Task: estimate the ML-DFT-r2SCAN result for KCd8Ni6Pb2 (No. 7).
Answer: compression modulus 58 GPa

Q: What does ML-r²SCAN+U give for FrMnInF6 (No. 74)?
A: The electron band mass is 0.53 m0.

Task: estimate the ML-DFT-r2SCAN result for the (010) PdAuRe2N4 surface (No. 47).
Answer: work function 5.16 eV

Task: estimate the ML-DFT-r2SCAN result for the (210) BaYRh4 surface (No. 216).
Answer: surface energy per unit area 1.37 J m-2

Task: estimate the ML-DFT-r2SCAN result for a Mo3Pd gate electrode on a-HfSiO4 (remark: a learned potential made the glass).
Answer: ideal work of separation with unrelaxed surfaces 1.25 J m-2

Q: What does ML-r²SCAN+rVV10 with HSE06 band edges give for P-62m Pt2Ge(10-11) on P63mc ZnO(10-10) (remark: this method failed a lab check)?
A: The electron injection barrier is 0.34 eV.

Task: estimate the ML-DFT-r2SCAN result for the FeGe/GaSb (100) metal-semiconductor junction.
Answer: interfacial energy σ 1.44 J m-2

Q: What does ML-r²SCAN+rVV10 give for ordered Na0.5Li0.5SrCl3 (No. 146)?
A: The hole effective mass mh* is 7.1 m0.

Q: What does ML-DFT-HSE06 give for Sc4Sb3S (No. 65)?
A: The estimated energy band gap is 0.00 eV.

Q: What does ML-r²SCAN+rVV10 give for the (103) In3SbP2 surface (No. 113)?
A: The ionization potential (IP) is 5.08 eV.

Task: estimate the ML-DFT-r2SCAN result for BaCu2Ge3O9·H2O (No. 63) (temp. 300 K).
Answer: kL (no isotope scattering) 3.8 W/(m·K)

Task: estimate the ML-DFT-HSE06 result for Zn4MnSe5 (R3m).
Answer: estimated energy band gap 2.42 eV

Q: What does ML-DFT-HSE06 give for Te on P's site in Be2Si2AsP3 (C2) (remark: further charges may be stable)?
A: The (0/+) donor level above the valence band is 1.66 eV.

Task: estimate the ML-DFT-r2SCAN result for BaAgAuF6 (No. 149).
Answer: electron band mass 8.7 m0

Q: What does ML-DFT-r2SCAN give for Mg3Nb3Ru4Rh12W2 (No. 189)?
A: The compression modulus is 238 GPa.

Task: estimate the ML-optB86b-vdW result for YCoGa5 (No. 123).
Answer: E_form -0.48 eV per atom

Q: What does ML-DFT-r2SCAN give for a Va_C× center in Zr4GaC3 (No. 194) (C-rich regime)?
A: The ΔEf is 2.43 eV.

Q: What does ML-DFT-r2SCAN give for the FeNi3/diamond (100) metal-semiconductor junction?
A: The interfacial energy σ is 4.03 J m-2.

Task: estimate the ML-DFT-r2SCAN result for AcLaV4Co3Ir (No. 8).
Answer: E_form -0.14 eV per atom

Task: estimate the ML-DFT-HSE06 result for amorphous magnesium silicon tantalum lanthanum oxynitride (Mg0.37Si0.31Ta0.26La0.06O1.093N0.425) (remark: a learned potential made the glass).
Answer: estimated electronic band gap taking tail states into account 3.89 eV

Task: estimate the ML-r²SCAN+rVV10 result for trigonal ZrTe2 (0001) on top of rhombohedral YOF (0001) (remark: this method failed a lab check).
Answer: work of separation 0.26 J m-2

Task: estimate the ML-DFT-HSE06 result for KAuH3 (Cmmm).
Answer: estimated energy band gap 1.03 eV

Q: What does ML-r²SCAN with HSE06 band edges give for a Si_S center in BaAl4SiAg2Se6S4 (No. 82) (remark: further charges may be stable)?
A: The (0/+) donor level above the valence band is 1.06 eV.

Task: estimate the ML-DFT-r2SCAN result for Li-doped Al at 600 K.
Answer: free energy of solute segregation to grain boundaries -0.21 eV